Values estimated by a neural network (not calculations)

calcium magnesium tungstate(110) slab (space group I4/m) by ML-r²SCAN => specific surface energy 1.27 J/m²